Values estimated by a neural network

ML-r²SCAN run on Ga₂Ti₂AgMgY₃ (Amm2) finished: lightness (L*) = 78
ML-r²SCAN run on ZnPd₂Ba₃ (Fmmm) finished: lowest Drude plasma frequency = 2.0 eV
ML-r²SCAN+U run on PuCaRa₂O₆ (P1̄) finished: vibrational Helmholtz energy A_vib at 298 K = 3 meV atom⁻¹
ML-r²SCAN run on In₇Cu₂Sc (I4/mmm) finished: plasma frequency along the direction where it is highest = 6.0 eV
ML-HSE06, of the electrons alone, at long wavelengths run on Al₄InTl₄KTe₅O₂₀ (P4̄) finished: Δn = 0.04
ML-r²SCAN run on Na₃YC₃O₉ (Ama2) finished: highest electromechanical coupling k² in the thickness-shear mode = 3 %
ML-r²SCAN run on CoNiGeBi (C2/m) finished: interband contribution to ε2 at 1 eV = 36
ML-r²SCAN run on RhNiW₂ (Pmm2) finished: reflection dip wavelength λ_dip = 533 nm
ML-r²SCAN + SOC run on Sr₃Sb₂As₄ (P2₁/c) finished: spin-splitting parameter α of the conduction band = 0.000 eV Å
ML-r²SCAN+U run on VZr₂Ca₃O₉ (C2/m), T = 300 K finished: upper cut-off frequency enclosing 90% of the integrated spectral thermal conductivity κ(ω) = 284 cm^-1
ML-r²SCAN+rVV10 run on Al(111) on Ta2B(101) (CuAl2 structure) finished: interfacial separation = 1.8 Å
ML-r²SCAN, of the electrons alone, at long wavelengths run on MnNiLa₂S₅ (Pnma) finished: refr. index = 3.1